Surrogate-model predictions

Crystal & Theory & Work of separation [J/m²] \\
\hline
rhombohedral Y2C(0001) grown on fluorite-type DyH2(111) & estimated r²SCAN+rVV10 & 1.78 \\
Im-3m Cr(111) on P4/mmm TaRu(111) & estimated r²SCAN+rVV10 & 4.4 \\
I41md NbAs(001) on Pm-3n Nb3Au(100) & estimated r²SCAN+rVV10 & 4.25 \\
trigonal SrMg2As2(0001) grown on tetragonal CaHCl(001) & estimated r²SCAN+rVV10 & 0.31 \\